Properties predicted by machine learning for real and hypothetical materials

| formula | space group | system | theory | remark | result |
|---|---|---|---|---|---|
| ZnSe/ZnS<sub>1−x</sub>Se<sub>x</sub> (x = 0.8125) heterostructure, pseudomorphic on ZnSe(001) | - | - | ML-HSE06+SOC | this method failed a lab check | valence band offset of the first layer with respect to the second layer 0.1 eV |
| Hf<sub>3</sub>TiO<sub>8</sub> | No. 121 | Pm atom occupying a Hf lattice site | ML-DD-RSH-CAM | further charges may be stable; 4f levels left out | (-1/0) CTL above the VBM 1.4 eV |
| K<sub>2</sub>TiO<sub>3</sub> | No. 63 | Ta atom occupying a Ti lattice site | ML-HSE06 hybrid DFT | further charges may be stable | (0/+1) CTL above the VBM 4.2 eV |
| Cu<sub>2</sub>GeTe<sub>3</sub>(010)/AlO<sub>2</sub>H(100) | - | - | ML-r2SCAN+rVV10 with HSE06 band edges | this method failed a lab check | n-SBH 4.4 eV |